* crystalline TaYN2/amorphous HfO2 interface, with 4.5 O/nm² at the interface: ML-r2SCAN (remark: a learned potential made the glass; this method failed a lab check) WF_eff 3.79 eV
* Tc3W on amorphous ZrO2 with 4.5 O/nm² between them: ML-r2SCAN (remark: a learned potential made the glass; this method failed a lab check) WF_eff 4.46 eV
* Cd3Ru/amorphous ZrO2 interface, with 2 O/nm² at the interface: ML-r2SCAN (remark: a learned potential made the glass; this method failed a lab check) WF_eff 4.34 eV
* Pt3Cd/amorphous SiO2 interface: ML-r2SCAN (remark: a learned potential made the glass; this method failed a lab check) WF_eff 4.31 eV
* SrMo/amorphous HfO2 interface: ML-r2SCAN (remark: a learned potential made the glass; this method failed a lab check) WF_eff 3.27 eV
* crystalline IrN on amorphous ZrO2: ML-r2SCAN (remark: a learned potential made the glass; this method failed a lab check) WF_eff 4.56 eV
* Nb3Au/amorphous Al2O3 interface: ML-r2SCAN (remark: a learned potential made the glass; this method failed a lab check) WF_eff 4.07 eV
* Zn3Sb on amorphous Al2O3 with 2 O/nm² between them: ML-r2SCAN (remark: a learned potential made the glass; this method failed a lab check) WF_eff 4.35 eV
* AlIn/amorphous HfO2 interface: ML-r2SCAN (remark: a learned potential made the glass; this method failed a lab check) WF_eff 3.60 eV
* Pt3V/amorphous SiO2 interface: ML-r2SCAN (remark: a learned potential made the glass; this method failed a lab check) WF_eff 4.86 eV
* Sn3Tc on amorphous ZrO2: ML-r2SCAN (remark: a learned potential made the glass; this method failed a lab check) WF_eff 4.23 eV
* Sb on amorphous HfSiO4: ML-r2SCAN (remark: a learned potential made the glass; this method failed a lab check) WF_eff 4.55 eV
* In3Zr/amorphous Al2O3 interface: ML-r2SCAN (remark: a learned potential made the glass; this method failed a lab check) WF_eff 4.02 eV
* BeZr/amorphous SiO2 interface: ML-r2SCAN (remark: a learned potential made the glass; this method failed a lab check) WF_eff 3.63 eV
* crystalline Au3AlC4/amorphous HfO2 interface: ML-r2SCAN (remark: a learned potential made the glass; this method failed a lab check) WF_eff 4.17 eV
* Ti3Sn/amorphous Al2O3 interface: ML-r2SCAN (remark: a learned potential made the glass; this method failed a lab check) WF_eff 3.86 eV